{"compound": "Cs2HgGeTe4", "space_group": "P-3m1", "system": "(10-13) surface", "method": "ML-r2SCAN meta-GGA", "IP [eV]": 4.31}
{"compound": "hatchite (TlAgPbAs₂S₅)", "system": "(001) surface plane", "method": "ML-r2SCAN+rVV10", "IP [eV]": 5.15}